Estimates for ideal, clean interfaces

With estimated r²SCAN+rVV10, we obtain for Fd-3m YRh2(100) on P42/n Nb3Si(100) a work of separation of 4.01 J/m^2.

Calculations on Y<sub>2</sub>C(0001) deposited on SnF<sub>3</sub>(111) with estimated r²SCAN+rVV10 (remark: this method failed a lab check: work of separation) yield a work of separation of 4.39 J/m^2.

Calculations on Pmc21 AlGaN2(100) [wurtzite (11-20)] on I4/mmm Ba2ZrO4(110) with estimated r²SCAN+rVV10 yield a work of separation of 2.01 J/m^2.

With estimated r²SCAN+rVV10, we obtain for YPd<sub>3</sub>(111) deposited on Pt(100) a work of separation of 3.89 J/m^2.

With estimated r²SCAN+rVV10, we obtain for MoSe<sub>2</sub>(0001) deposited on Cu<sub>2</sub>ZnGeSe<sub>4</sub>(001) a work of separation of 0.38 J/m^2.

With estimated r²SCAN+rVV10, we obtain for P6/mmm LaGa2(10-11) on P6/mmm YGa2(0001) a work of separation of 1.99 J/m^2.

With estimated r²SCAN+rVV10, we obtain for LaZn(100) deposited on Pd(111) a work of separation of 4.12 J/m^2.

With estimated r²SCAN+rVV10, we obtain for YGe(010) deposited on RbTbSe<sub>2</sub>(10-11) (remark: this method failed a lab check: work of separation) a work of separation of 0.73 J/m^2.